Neural-network predictions for possibly hypothetical materials (not simulated directly).

amorphous 26.8In₂O₃·33.8GeO₂·14.1Ga₂O₃·25.4WO₃ was studied in ML-r2SCAN (remark: a learned potential made the glass), where its εs equals 12.0.
Within ML-r2SCAN, a neutral O vacancy in Bi2SiO5 (Cmc21) (O-rich) is found to have an E_form of 3.90 eV.
a Pd (111)/polar orthorhombic hafnia-type HfO₂ (210) stack was studied in ML-r2SCAN+rVV10 (remark: this method failed a lab check), where its work of separation equals 1.47 J m-2.
amorphous 88.4SiO₂·5.3B₂O₃·6.3GeO₂ was studied in ML-r2SCAN with HSE06's shift (remark: a learned potential made the glass; this method failed a lab check), where its predicted Tauc-plot optical bandgap equals 6.97 eV.